Formula; Space group; System; Method; Ionization potential [eV]
ZnBeScPN₄; Pc; (010) surface; ML-r2SCAN; 4.71
Ca₆V₂CuCl₃O₁₀; Fmm2; (130) surface; ML-r2SCAN; 3.90
BaSb₂; Pna2₁; (100) surface; ML-r2SCAN; 3.25
Zn₂O₃; P2₁/c; (100) surface; ML-r2SCAN+rVV10; 5.56
C₄O₄S₃; Pbcn; (110) surface; ML-r2SCAN+rVV10; 6.42
BaCuZn2F8; P-1; (001) surface; ML-r2SCAN; 6.86
Mg₄TeO₃; R-3m; (01-18) surface; ML-r2SCAN; 3.53
Li2TaO3; Cmcm; (130) surface; ML-r2SCAN; 2.60
Ca₂PoSe; R-3m; (10-14) surface; ML-r2SCAN+rVV10; 4.36
Mg₂Sn₃Ta₂O₁₃; P-1; (103) surface; ML-r2SCAN; 7.11
Sc₂VO₅; P2₁/c; (10-2) surface; ML-r2SCAN; 4.45
Zn₂InSbN₄; Pmn2₁; (010) surface; ML-r2SCAN; 5.54
CaYLiSeS2; Pnma; (101) surface; ML-r2SCAN; 5.38
Li₂Al₃SbO₈; Cmcm; (110) surface; ML-r2SCAN; 6.39
Cu2CdGeS4; Pmn21; (010) surface; ML-r2SCAN; 5.24
Na₃TaS₄ (sodium tetrathiotantalate); Pnma; (100) surface; ML-r2SCAN+rVV10; 5.39
Na₃LiPb₂O₆; C2/m; (20-1) surface; ML-r2SCAN; 5.27
TlCu₂AsS₃; P-1; (001) surface; ML-r2SCAN; 4.44
UGeS₃; P2₁/c; (10-2) surface; ML-r2SCAN+rVV10; 5.05
Zn2PdS4; P4122; (110) surface; ML-r2SCAN; 5.78
LaY3Hf2Ta2N10; Pm; (121) surface; ML-r2SCAN; 3.89
GeP (germanium phosphide); C2/m; (20-1) surface; ML-r2SCAN+rVV10; 5.39
Ba5Sr2Ca3O10; C2/m; (20-1) surface; ML-r2SCAN; 3.39
Zn₃F₈; P2₁/c; (011) surface; ML-r2SCAN+D4; 9.06
CdIn₂Te₄ (cadmium indium telluride); I-4; (110) surface; ML-r2SCAN; 5.51
Lu₃TaO₇; C222₁; (131) surface; ML-r2SCAN; 6.25
Mn₂SiO₅; Pnnm; (411) surface; ML-r2SCAN; 6.51
BiOF (bismuth oxyfluoride); P4/nmm; (001) surface; ML-r2SCAN; 6.97
Sr₂AlMoO₆; I4/mmm; (101) surface; ML-r2SCAN; 3.48
Al4TiO8; C2/m; (20-1) surface; ML-r2SCAN; 8.41
RbGdO₂; P2₁/c; (010) surface; ML-r2SCAN; 3.10
Na₆V₃Te₂H₃O₁₈; P1; (100) surface; ML-r2SCAN+rVV10; 5.94